# Output of a DFT surrogate for real and hypothetical materials

ML-r2SCAN+rVV10 with HSE06 band edges run on Dy(10-11)/Ga2AsP(100) [zincblende (110)] (remark: this method failed a lab check; 4f levels left out) finished: Schottky barrier height for electrons = 0.95 eV
ML-r2SCAN+rVV10 with HSE06 band edges run on WC(11-20)/MgO(100) (remark: this method failed a lab check) finished: Schottky barrier height for electrons = 2.94 eV